{"compound": "CeZnHf₃N₆", "space_group": "P2₁/m", "method": "ML-r2SCAN, quasi-harmonic to first order", "mean linear thermal expansion coefficient at 300 K from r2SCAN [ppm/°C]": 8.2}
{"compound": "Rb₂VCl₃F", "space_group": "Immm", "method": "ML-r2SCAN+U", "effective hole mass [m0]": 28.4}
{"compound": "CaYMnTaO₆", "space_group": "Pc", "method": "ML-r2SCAN+U and HSE06", "static dielectric constant": 23.9}
{"compound": "V5NbAg2", "space_group": "I4/mmm", "method": "ML-r2SCAN", "modulus of rigidity (G) [GPa]": 51}
{"compound": "monolayer WSSe (S side down) on Sb(0001)", "method": "ML-r2SCAN+rVV10", "work of adhesion W_adh for rigid separation [J/m²]": 0.25}
{"compound": "trigonal Pd₃P₂S₈(0001) covered by rhombohedral CuRhO₂(101̄4)", "method": "ML-r2SCAN+rVV10 with HSE06 band edges", "valence band offset (CuRhO₂ relative to Pd₃P₂S₈) [eV]": 0.79}
{"compound": "MgFe₅V₆O₂₄", "space_group": "P1", "method": "ML-HSE06", "predicted E_gap [eV]": 1.86}
{"compound": "Ni₂Ag₇Ge₂", "space_group": "Imm2", "method": "ML-r2SCAN", "predicted E_gap [eV]": 0.00}
{"compound": "In₀.₅₆₂₅Al₀.₄₃₇₅As₀.₇₅Sb₀.₂₅/InAs heterostructure, pseudomorphic on GaAs₀.₆₈₇₅P₀.₃₁₂₅(001)", "method": "ML-HSE06 with spin–orbit coupling", "remark": "this method failed a lab check", "valence band offset (In₀.₅₆₂₅Al₀.₄₃₇₅As₀.₇₅Sb₀.₂₅ relative to InAs) [eV]": 0.06}
{"compound": "amorphous Sb24Ag19Se37In20", "method": "ML-r2SCAN+rVV10", "remark": "a learned potential made the glass", "mass density ρm [g cm⁻³]": 6.38}
{"compound": "glassy (La₂O₃)₀.₃₈₉(SiO₂)₀.₅₁₄(GeO₂)₀.₀₉₇", "method": "ML-r2SCAN+rVV10", "remark": "a learned potential made the glass", "mass density ρm [g cm⁻³]": 5.01}
{"compound": "Y3Ga5", "space_group": "Pnma", "system": "neutral Ga vacancy, Ga-rich", "method": "ML-r2SCAN", "ΔEf [eV]": 1.43}
{"compound": "La2Ni3 on Si(110)", "method": "ML-r2SCAN with HSE06 band edges", "remark": "this method failed a lab check", "Schottky barrier Φn [eV]": 0.50}
{"compound": "YScLaIn", "space_group": "F4̄3m", "method": "ML-r2SCAN", "predicted E_gap [eV]": 0.00}
{"compound": "SrMn₃(As₂O₇)₂", "space_group": "Pmn2₁", "system": "for T = 300 K", "method": "ML-r2SCAN+U", "isotopically pure κph [W m-1 K-1]": 1.59}
{"compound": "ordered AgGa₀.₅Al₀.₅O₂", "space_group": "R3̄m", "method": "ML-r2SCAN", "average electron effective mass [m0]": 0.43}
{"compound": "Rb₃Na₂V₂AgO₈", "space_group": "Pmc2₁", "method": "ML-r2SCAN+rVV10, quasi-harmonic to first order", "mean linear thermal expansion coefficient at 300 K from r2SCAN [ppm/°C]": 19.5}
{"compound": "In0.375Al0.625As0.25Sb0.75/In0.25Ga0.75As0.25Sb0.75 on GaAs(001)", "method": "ML-HSE06 with spin–orbit coupling", "remark": "this method failed a lab check", "conduction band offset (In₀.₂₅Ga₀.₇₅As₀.₂₅Sb₀.₇₅ relative to In₀.₃₇₅Al₀.₆₂₅As₀.₂₅Sb₀.₇₅) [eV]": -0.07}
{"compound": "Ba₂S₃", "space_group": "Cm", "system": "S vacancy, growth conditions most conducive to defect formation", "method": "ML-r2SCAN+rVV10 with HSE06 band edges", "remark": "further charges may be stable", "formation energy (EF = Eg/2) [eV]": 0.51}
{"compound": "glassy (MgO)₀.₆₉₅(SiO₂)₀.₂₃₅(Al₂O₃)₀.₀₇", "method": "an ML model of a learned potential", "ρ_mass [g cm⁻³]": 2.82}
{"compound": "β-AlIn0.25Ga0.75O3/β-In0.25Ga1.75O3 on β-AlGaO3(010)", "method": "an ML model of a dielectric-dependent hybrid with spin–orbit coupling", "remark": "this method failed a lab check", "valence band offset (β-AlIn₀.₂₅Ga₀.₇₅O₃ relative to β-In₀.₂₅Ga₁.₇₅O₃) [eV]": -0.06}
{"compound": "glassy (B₂O₃)₀.₂₈₅(MgO)₀.₅₄(Al₂O₃)₀.₁₇₅", "method": "ML-r2SCAN with HSE06's shift", "remark": "a learned potential made the glass; this method failed a lab check", "predicted Tauc gap [eV]": 6.05}
{"compound": "In0.9375Ga0.0625As/Zn0.25Mg0.75S0.375Se0.625 on GaAs(001)", "method": "ML-HSE06 with spin–orbit coupling", "remark": "this method failed a lab check", "conduction band offset (Zn₀.₂₅Mg₀.₇₅S₀.₃₇₅Se₀.₆₂₅ relative to In₀.₉₃₇₅Ga₀.₀₆₂₅As) [eV]": 1.00}
{"compound": "VAu₂/CdS(101̄0) Schottky junction", "method": "ML-r2SCAN", "interfacial energy per unit area (γ_int) [J/m²]": 0.66}